Estimated by a model fitted to DFT

| Crystal | Theory | Remark | Work of separation [J/m²] |
|---|---|---|---|
| Pt(111)/Sc2Se3(001) | ML-predicted r2SCAN+rVV10 | this method failed a lab check: work of separation | 1.6 |
| SnO(001) (litharge type) with a CuZn(110) overlayer | ML-predicted r2SCAN+rVV10 | this method failed a lab check: a work of adhesion's change between two substrates | 0.8 |
| V8N(100)/Ba2ZnN2(001) | ML-predicted r2SCAN+rVV10 | this method failed a lab check: work of separation | 2.1 |
| Fm-3m BaO(100) on F-43m GaP(111)B | ML-predicted r2SCAN+rVV10 | - | 1.2 |
| I41/amd Sn(100) on Pnnm PtGe2(110) | ML-predicted r2SCAN+rVV10 | - | 1.1 |
| R-3m Sb(0001) on P63mc CdS(0001)A | ML-predicted r2SCAN+rVV10 | this method failed a lab check: work of separation | 0.3 |
| TaN(10-11) (P-62m)/SrO(100) | ML-predicted r2SCAN+rVV10 | this method failed a lab check: work of separation | 1.3 |
| Ni2B(211)/Mg2PN3(100) | ML-predicted r2SCAN+rVV10 | this method failed a lab check: work of separation | 1.7 |
| Ag(110)/AcH2(111) | ML-predicted r2SCAN+rVV10 | - | 1.6 |
| Li3Sb(111)/AlAs(111)A | ML-predicted r2SCAN+rVV10 | - | 1.1 |
| NaLuS2(0001)/Ag2BaGeS4(100) | ML-predicted r2SCAN+rVV10 | - | 0.3 |
| Zn2SnO4(001) [spinel (100)]/GaSb(100) | ML-predicted r2SCAN+rVV10 | - | 1.5 |